Q: What does ML-r²SCAN give for KLi6TaO6 in #2?
A: The electron band mass is 3 m₀.

Q: What does ML-r2SCAN+rVV10 give for Si4H12GaNO in #23?
A: The electron band mass is 1.1 m₀.

Task: estimate the ML-r2SCAN+U result for Bi2SbAsO6 in #62.
Answer: electron band mass 0.8 m₀

Task: estimate the ML-r²SCAN result for AcPuO4(OH)2 in P-1.
Answer: electron band mass 15 m₀